Estimates for ideal, clean interfaces

We ran surrogate r2SCAN+rVV10 on hexagonal NbB₂(101̄1) deposited on tetragonal MoO₂(100) and found that its interfacial work of separation is 1.34 J m-2.